MgCuV(PO4)2F2 in P-1 by ML-r2SCAN+U → highest magnetic moment on any atom 0.84 μB
Sr3AlRhO6 in R-3c, temperature: 300 K by ML-r2SCAN → median mean free path Λ of thermal energy carriers 19.6 nm
NbSnPd3S6 in P4/nmm by ML-r2SCAN+rVV10 → interband ε2 at 1.5 eV 8.6
SbIrSe in P21/c by ML-r2SCAN → mass-specific isochoric heat capacity at 298 K 0.178 kJ/(kg K)
Zn3MnS4 in P2/c by ML-r2SCAN → vibrational Helmholtz energy A_vib at 600 K -136 meV per atom
Ba5Zn3Si12Pt6 in P2/c by ML-r2SCAN → crystal density 7.49 g/cc
Mg3Mn3Ni4Pt2 in P222_1 by ML-r2SCAN → DOS at EF 0.354 per eV per atom
Ba2SrGa2As4 in C2/m by ML-r2SCAN+rVV10 → vibrational Helmholtz energy A_vib at 298 K -46 meV per atom